- orthorhombic strontium magnesium nickel oxide SrMg11Ni24O36 (Cmmm, orthorhombic): ML-GW (G0W0@r²SCAN) estimated band gap 3.71 eV